Machine-learning estimates, not calculations

When Ta2N(10-10) (P-31m) covered by Tc(10-10) (P63/mmc) is calculated with ML-estimated r²SCAN+rVV10, the work of separation is 4.53 J/m^2.
When P21/m TiS3(001) on Fm-3m SrF2(110) is calculated with ML-estimated r²SCAN+rVV10, the work of separation is 0.27 J/m^2.
We ran ML-estimated r²SCAN+rVV10 on Nb2B3(010) (Cmcm) covered by NbC(100) (Fm-3m) and found that its work of separation is 5.4 J/m^2.
When NdSe(100) (Fm-3m) covered by Hf3AlN(010) (Cmcm) is calculated with ML-estimated r²SCAN+rVV10, the work of separation is 2.14 J/m^2.
When SrBi2Ta2O9(100) (Cmc21) covered by MgIn2S4(100) (Fd-3m) is calculated with ML-estimated r²SCAN+rVV10, the work of separation is 1.04 J/m^2.
When ZrPtGe(001) (Pnma) covered by Be(10-11) (P63/mmc) is calculated with ML-estimated r²SCAN+rVV10, the work of separation is 3.32 J/m^2.
We ran ML-estimated r²SCAN+rVV10 on NbIr3(111) (Pm-3m) covered by ScAl3(100) (Pm-3m) and found that its work of separation is 4.63 J/m^2.
When YbHg(110) (Pm-3m) covered by Ti2AlC(0001) (P63/mmc) is calculated with ML-estimated r²SCAN+rVV10, the work of separation is 2.78 J/m^2.